## AlGaAs2(001)–Mn3Si interface
ML-r2SCAN results
interface energy: 2.1 J/m²